Estimates for ideal, clean interfaces

crystal, method, work of separation [J/m^2]
α-Al(110) on cubic HfW₂(100), ML-estimated r2SCAN+rVV10, 4.66
cubic RuAl(100) on cubic LaRu₂(100), ML-estimated r2SCAN+rVV10, 4.92